Estimates for ideal, clean interfaces

P63/mmc ZrNi3(0001) on Pm-3m HfRu(111)
functional: ML-predicted r²SCAN+rVV10
work of separation: 4.16 J m-2